Estimates for ideal, clean interfaces

At the ML-predicted r2SCAN+rVV10 level, BiOI(001) deposited on PdSe2(001) shows a W_sep of 0.3 J/m^2.

According to ML-predicted r2SCAN+rVV10, Ta(111) deposited on Ni3Sn4(100) has a W_sep of 4.5 J/m^2.

At the ML-predicted r2SCAN+rVV10 level, YSF(10-10) deposited on LiF(100) shows a W_sep of 0.2 J/m^2.

At the ML-predicted r2SCAN+rVV10 level, CuAu3(110) deposited on Cr3C(010) shows a W_sep of 4.3 J/m^2.

At the ML-predicted r2SCAN+rVV10 level, P4/mmm NbIr(101) on P-3m1 SnSe2(0001) (remark: this method failed a lab check: work of separation) shows a W_sep of 2.9 J/m^2.

At the ML-predicted r2SCAN+rVV10 level, TbAs(100) deposited on Ru4Si3(001) shows a W_sep of 2.1 J/m^2.

According to ML-predicted r2SCAN+rVV10, Ru2B3(10-12) deposited on AlN(10-10) (remark: this method failed a lab check: work of separation) has a W_sep of 3.2 J/m^2.

According to ML-predicted r2SCAN+rVV10, Ta5N6(0001) deposited on ZnTe(100) (remark: this method failed a lab check: work of separation) has a W_sep of 2 J/m^2.

According to ML-predicted r2SCAN+rVV10, K(111) deposited on TiSi2(010) (Fddd) has a W_sep of 1.1 J/m^2.

According to ML-predicted r2SCAN+rVV10, Pt(110) deposited on Nb(110) has a W_sep of 5.5 J/m^2.

At the ML-predicted r2SCAN+rVV10 level, Ca(111) on top of Mg-terminated MgB2(0001) (remark: this method has passed no lab check, and failed one on pairs that react) shows a W_sep of 1.3 J/m^2.

According to ML-predicted r2SCAN+rVV10, Sb(0001) deposited on SiGe(110) (remark: this method failed a lab check: work of separation) has a W_sep of 0.9 J/m^2.